We used a machine-learned model to estimate what the named method would give for every value below; these are not calculations or measurements. Some random noise has been added.

The ML-predicted r2SCAN value of the relaxed work of separation for the Ta(110)/HfC(001) (rock salt structure) interface after the addition of a sheet density of 8.4e14 C atoms per cm² (remark: not checked against measurements) is about 3.0 J/m2.
Here the impurity-modified work of separation for Sn(100) on Al-ended 211 MAX-type V2AlC(0001) with an amount of Cl equivalent to 1.17 ML between them (remark: this method has passed no lab check, and failed one on pairs that react) is given by ML-predicted r2SCAN+rVV10 as about 1.0 J/m².
The ML-predicted r2SCAN data give the relaxed interfacial work of separation for Pd(111) on polar orthorhombic hafnia-type ZrO2(110) with an amount of H equivalent to 0.91 ML where the two meet (remark: not checked against measurements) as 0.90 J/m².
ML-predicted r2SCAN interfacial work of separation for a film of CuAu(101) on SiC(10-10) (4H structure) with 3.2 atoms/nm² of Cl at the interface (remark: not checked against measurements): about 0.8 J/m².
For an overlayer of Pt3Sn(111) on CaF2(111) (fluorite structure) with H at an areal density of 5.6 nm^-2 at the buried interface (remark: this method failed a lab check: a work of adhesion's change between two substrates), we find the ML-predicted r2SCAN+rVV10 film-substrate work of separation (including relaxation, with the impurity remaining on the surface where it is more stable) to be 0.3 J/m².
What does ML-predicted r2SCAN+rVV10 give for the interfacial work of separation of Cu(111) on RuO2(110) (rutile structure) with 1.0e15 Si atoms per square centimetre trapped beneath the film (remark: this method has passed no lab check, and failed one on pairs that react)? about 2.62 J/m2.
The ML-predicted r2SCAN+rVV10 data give the film-substrate work of separation (including relaxation, with the impurity remaining on the surface where it is more stable) for CuZn(110) deposited over an amount of O equivalent to 0.29 ML on N-ended TaN(0001) (tungsten carbide structure) (remark: this method has passed no lab check, and failed one on pairs that react) as 1.30 J/m².
Estimated relaxed work of separation (cost per unit area of detaching the film, with the impurity on the more favourable face) for a film of Tl(0001) on rock salt-type ZrC(001) with 9.9e14 atoms/cm² of O at the interface (remark: not checked against measurements) (ML-predicted r2SCAN): about 0.42 J/m².
Turning to Ta(110) on wurtzite-type GaN(10-10) with Mg at 3.0 atoms per nm² where the two meet (remark: this method failed its lab check), the ML-predicted r2SCAN+rVV10 relaxed separation work (lower of the values for leaving the impurity on the film or on the substrate) amounts to 2.5 J/m².
For a system consisting of the La(111)/Ti2N(101) (anti-rutile structure) boundary decorated with H at a dose of 1.3e15 cm^-2 (remark: this method has passed no lab check, and failed one on pairs that react), the ML-predicted r2SCAN+rVV10 relaxed work of separation (impurity left on the energetically preferred surface) is about 2.2 J/m2.
ML-predicted r2SCAN+rVV10 impurity-modified work of separation for a film of AgMg(110) on CuAl2-type W2B(101) with 6.6 atoms of N per square nanometre at the interface (remark: this method has passed no lab check, and failed one on pairs that react): about 2.3 J/m2.
The value we adopt for the ML-predicted r2SCAN+rVV10 impurity-modified work of separation of Au(111) deposited over 0.50 ML of Al on TiO2-ended cubic perovskite-type SrTiO3(001) (remark: this method failed a lab check: a work of adhesion's change between two substrates) is 2.0 J/m2.
